Machine-learning estimates, not calculations

cubic TiN(100) grown on trigonal TiS2(0001); ML-predicted r2SCAN+rVV10 (remark: this method failed a lab check: work of separation); work of separation per unit area: 1.43 J/m²
α-W(111) grown on cubic HfW2(100); ML-predicted r2SCAN+rVV10; work of separation per unit area: 5.77 J/m²
I41/amd Mo2N(001) on R-3m RbSmS2(0001); ML-predicted r2SCAN+rVV10 (remark: this method failed a lab check: work of separation); work of separation per unit area: 0.32 J/m²
Pb(111) bonded to Ta-terminated Ta2N(10−11); ML-predicted r2SCAN+rVV10 (remark: this method has passed no lab check, and failed one on pairs that react); interface separation energy: 2.68 J/m²
Ni(111) on SrF2(110) (fluorite structure); ML-predicted r2SCAN+rVV10 (remark: this method failed a lab check: a work of adhesion's change between two substrates); interface separation energy: 0.53 J/m²
orthorhombic NiGe(001) grown on orthorhombic Sr2PdO3(001); ML-predicted r2SCAN+rVV10 (remark: this method failed a lab check: work of separation); work of separation per unit area: 1.1 J/m²
bcc Li(111) grown on cubic PrB6(111); ML-predicted r2SCAN+rVV10; work of separation per unit area: 1.55 J/m²
cubic AlSb(110) grown on orthorhombic ScAlO3(001); ML-predicted r2SCAN+rVV10; work of separation per unit area: 0.86 J/m²
Al(111) bonded to MgGa2O4(001); ML-predicted r2SCAN+rVV10 (remark: this method failed a lab check: a work of adhesion's change between two substrates); interface separation energy: 0.73 J/m²
hexagonal ZrB2(10-11) grown on cubic ZrO2(110); ML-predicted r2SCAN+rVV10 (remark: this method failed a lab check: work of separation); work of separation per unit area: 2.01 J/m²
cubic CoO(100) grown on SiC(100) (F-43m); ML-predicted r2SCAN+rVV10; work of separation per unit area: 2.35 J/m²
cubic LaTe(100) grown on hexagonal MoN(10-10); ML-predicted r2SCAN+rVV10; work of separation per unit area: 1.78 J/m²
Fm-3m Rh(100) on F-43m AlAs(111)A; ML-predicted r2SCAN+rVV10 (remark: this method failed a lab check: work of separation); work of separation per unit area: 3.11 J/m²
orthorhombic LaYO3(001) grown on tetragonal Ba2CaWO6(112); ML-predicted r2SCAN+rVV10; work of separation per unit area: 1.97 J/m²
η′-Cu6Sn5(110) grown on tetragonal TiAl(001); ML-predicted r2SCAN+rVV10; work of separation per unit area: 3.89 J/m²
Pm-3m Cu3Au(100) on P63/mmc MoS2(0001); ML-predicted r2SCAN+rVV10 (remark: this method failed a lab check: work of separation); work of separation per unit area: 1.38 J/m²
P-6m2 MoP(0001) on P4/mmm MnPt(001); ML-predicted r2SCAN+rVV10; work of separation per unit area: 4.5 J/m²
cubic RuAl(100) grown on hexagonal LiO(11-20); ML-predicted r2SCAN+rVV10 (remark: this method failed a lab check: work of separation); work of separation per unit area: 4.18 J/m²
Fm-3m RbH(110) on P21/m HfSe3(10-1); ML-predicted r2SCAN+rVV10; work of separation per unit area: 0.67 J/m²
cubic TiPtGe(110) grown on half-Heusler TmNiSb(110); ML-predicted r2SCAN+rVV10; work of separation per unit area: 3.48 J/m²
Pnnm FeSe2(010) on P41212 TeO2(101); ML-predicted r2SCAN+rVV10; work of separation per unit area: 0.36 J/m²
P2/c ZnWO4(110) on Fm-3m CaF2(111); ML-predicted r2SCAN+rVV10; work of separation per unit area: 0.69 J/m²
Rh(111) on Ta2C(01−11) (anti-CdI2 structure); ML-predicted r2SCAN+rVV10 (remark: this method has passed no lab check, and failed one on pairs that react); interface separation energy: 5 J/m²
R-3c LaCuO3(01-12) on P-43m Cu3NbSe4(100); ML-predicted r2SCAN+rVV10 (remark: this method failed a lab check: work of separation); work of separation per unit area: 1.09 J/m²